Estimates from a network trained on simulations for possibly hypothetical materials

Ag2ZnIn2S5 (#8), Sn replacing S by an ML model of the study of a defect (r2SCAN, against HSE06's band edges) (remark: further charges may be stable) -> defect's formation energy in mid-gap, under the growth that favours it 2.2 eV
FeIn2Te4 (#8), interstitial Fe by an ML model of the study of a defect (r2SCAN, against HSE06's band edges) (remark: further charges may be stable) -> defect's formation energy in mid-gap, under the growth that favours it 1.4 eV
AgGaSbS (#24), Ga monovacancy, at the chemical potential limit most favorable to the defect by ML-r2SCAN with HSE06 band edges (remark: further charges may be stable) -> formation energy with Fermi level in mid gap 1.5 eV
CuBeGaSe3 (#8), Li replacing Be, at the chemical potential limit most favorable to the defect by ML-r2SCAN with HSE06 band edges (remark: further charges may be stable) -> formation energy with Fermi level in mid gap -0.4 eV
SrCaP2 (#189), O replacing P, at the chemical potential limit most favorable to the defect by ML-r2SCAN+rVV10 with HSE06 band edges (remark: further charges may be stable) -> formation energy with Fermi level in mid gap 1.8 eV
Ba3Bi2S7 (C2/m), Fe on S's site by an ML model of the study of a defect (r2SCAN, against HSE06's band edges) (remark: further charges may be stable) -> defect's formation energy in mid-gap, under the growth that favours it 2.6 eV
Mn3FeTe4 (#147), Mn monovacancy, at the chemical potential limit most favorable to the defect by ML-r2SCAN+rVV10 with HSE06 band edges (remark: further charges may be stable) -> formation energy with Fermi level in mid gap -0.1 eV
Li3BiO4 (#31), O monovacancy, at the chemical potential limit most favorable to the defect by ML-r2SCAN with HSE06 band edges (remark: further charges may be stable) -> formation energy with Fermi level in mid gap 0.9 eV
gallium oxide (#12), H in an interstitial position by an ML model of the study of a defect (r2SCAN, against HSE06's band edges) (remark: further charges may be stable) -> defect's formation energy in mid-gap, under the growth that favours it 0.0 eV
KGeNbO5 (#33), Nb monovacancy, at the chemical potential limit most favorable to the defect by ML-r2SCAN with HSE06 band edges (remark: further charges may be stable) -> formation energy with Fermi level in mid gap 5.6 eV
potassium triniobate (#63), Ho replacing K, at the chemical potential limit most favorable to the defect by ML-r2SCAN with HSE06 band edges (remark: further charges may be stable) -> formation energy with Fermi level in mid gap -1.7 eV
Ba2Hf9Sc5TaN20 (Pnma), interstitial Ta, in the growth that favours it most by ML-r2SCAN with HSE06 band edges (remark: further charges may be stable) -> formation energy with Fermi level in mid gap 2.0 eV
Ag2Ga2SeS3 (#5), Zn replacing Ga by an ML model of the study of a defect (r2SCAN, against HSE06's band edges) (remark: further charges may be stable) -> defect's formation energy in mid-gap, under the growth that favours it 0.3 eV
CsInO2 (#166), Mg replacing In, at the chemical potential limit most favorable to the defect by ML-r2SCAN with HSE06 band edges (remark: further charges may be stable) -> formation energy with Fermi level in mid gap 0.9 eV
magnesium gallium selenide (#166), H in an interstitial position, at the chemical potential limit most favorable to the defect by ML-r2SCAN+rVV10 with HSE06 band edges (remark: further charges may be stable) -> formation energy with Fermi level in mid gap 1.1 eV
Ba2ZnO3 (#15), Cs replacing Ba, at the chemical potential limit most favorable to the defect by ML-r2SCAN with HSE06 band edges (remark: further charges may be stable) -> formation energy with Fermi level in mid gap -0.4 eV
Al2CS (#115), B replacing C, at the chemical potential limit most favorable to the defect by ML-r2SCAN with HSE06 band edges (remark: further charges may be stable) -> formation energy with Fermi level in mid gap 1.8 eV
Rb2Pb2Se3 (#15), S replacing Pb by an ML model of the study of a defect (r2SCAN+rVV10, against HSE06's band edges) (remark: further charges may be stable) -> defect's formation energy in mid-gap, under the growth that favours it 1.2 eV
barium sulfide (#186), Y replacing Ba, at the chemical potential limit most favorable to the defect by ML-r2SCAN+rVV10 with HSE06 band edges (remark: further charges may be stable) -> formation energy with Fermi level in mid gap -0.6 eV
zinc monoantimonide (#160), Zn monovacancy, at the chemical potential limit most favorable to the defect by ML-r2SCAN+rVV10 with HSE06 band edges (remark: further charges may be stable) -> formation energy with Fermi level in mid gap 0.3 eV
germanium disulfide (#14), Sb replacing Ge by an ML model of the study of a defect (r2SCAN+rVV10, against HSE06's band edges) (remark: further charges may be stable) -> defect's formation energy in mid-gap, under the growth that favours it 1.2 eV
Zn2Mo3O8 (#186), N replacing O by an ML model of the study of a defect (r2SCAN, against HSE06's band edges) (remark: further charges may be stable) -> defect's formation energy in mid-gap, under the growth that favours it 1.3 eV
Ba3Al2P4 (#15), Ba-on-Al antisite, at the chemical potential limit most favorable to the defect by ML-r2SCAN with HSE06 band edges (remark: further charges may be stable) -> formation energy with Fermi level in mid gap 2.4 eV
Li2MgSi2P2S4 (#2), interstitial P, at the chemical potential limit most favorable to the defect by ML-r2SCAN with HSE06 band edges (remark: further charges may be stable) -> formation energy with Fermi level in mid gap 2.1 eV
Ba3Sb2S7 (#15), N replacing S, at the chemical potential limit most favorable to the defect by ML-r2SCAN+rVV10 with HSE06 band edges (remark: further charges may be stable) -> formation energy with Fermi level in mid gap 3.1 eV
Ca2AlGeP (#5), Al-on-Ge antisite by an ML model of the study of a defect (r2SCAN, against HSE06's band edges) (remark: further charges may be stable) -> defect's formation energy in mid-gap, under the growth that favours it 1.3 eV
GeSiO4 (#152), vanadium replacing Ge by an ML model of the study of a defect (r2SCAN, against HSE06's band edges) (remark: further charges may be stable) -> defect's formation energy in mid-gap, under the growth that favours it 0.4 eV
holmium(III) selenide (#43), Al replacing Ho, at the chemical potential limit most favorable to the defect by ML-r2SCAN with HSE06 band edges (remark: further charges may be stable) -> formation energy with Fermi level in mid gap 0.9 eV
Rb2MgCl4 (I4/mmm), Mg on Rb's site, in the growth that favours it most by ML-r2SCAN+rVV10 with HSE06 band edges (remark: further charges may be stable) -> formation energy with Fermi level in mid gap 0.5 eV
PbTa2O6 (Pm), interstitial Pb, in the growth that favours it most by ML-r2SCAN with HSE06 band edges (remark: further charges may be stable) -> formation energy with Fermi level in mid gap 1.7 eV
wurtzite-stannite Ag2ZnSiS4, In replacing Si, at the chemical potential limit most favorable to the defect by ML-r2SCAN with HSE06 band edges (remark: further charges may be stable) -> formation energy with Fermi level in mid gap 0.2 eV
Y11ThTa3TcO28 (#1), Y monovacancy, at the chemical potential limit most favorable to the defect by ML-r2SCAN with HSE06 band edges (remark: further charges may be stable) -> formation energy with Fermi level in mid gap 2.1 eV